Estimated by a model fitted to DFT

At the estimated r2SCAN+rVV10 level, the tungsten disilicide (001)/Sr3SnO(100) interface shows a work of separation of 2.16 J/m².
According to estimated r2SCAN+rVV10, the platinum ditelluride (0001)/cesium zirconium chloride (111) interface (remark: this method failed a lab check: work of separation) has a work of separation of 0.24 J/m².
At the estimated r2SCAN+rVV10 level, the beryllium fluoride (10-10)/lithium cyanamide (101) interface shows a work of separation of 0.63 J/m².
According to estimated r2SCAN+rVV10, P-6m2 NbN(10-10) on Amm2 BaTiO3(010) (remark: this method failed a lab check: work of separation) has a work of separation of 1.07 J/m².
At the estimated r2SCAN+rVV10 level, the PdHg(101)/rhombohedral copper aluminum oxide (01-12) interface (remark: this method failed a lab check: work of separation) shows a work of separation of 0.79 J/m².
According to estimated r2SCAN+rVV10, the copper dialuminide (110)/LuPd(100) interface has a work of separation of 2.94 J/m².
According to estimated r2SCAN+rVV10, the indium(101)/ZrPtGe(001) interface has a work of separation of 2.23 J/m².
According to estimated r2SCAN+rVV10, the nickel disilicide (110)/CuRhO2(10-14) interface (remark: this method failed a lab check: work of separation) has a work of separation of 2.85 J/m².
At the estimated r2SCAN+rVV10 level, I41md NbAs(001) on R-3m Th3N4(01-15) (remark: this method failed a lab check: work of separation) shows a work of separation of 2.22 J/m².
According to estimated r2SCAN+rVV10, the LaPb3(111)/lutetium orthovanadate (100) interface (remark: this method failed a lab check: work of separation) has a work of separation of 0.93 J/m².
At the estimated r2SCAN+rVV10 level, the palladium silicide (11-21)/ditantalum nitride (11-2-1) interface shows a work of separation of 3.6 J/m².
At the estimated r2SCAN+rVV10 level, the cobalt disilicide (111)/CaCd2As2(0001) interface (remark: this method failed a lab check: work of separation) shows a work of separation of 1.39 J/m².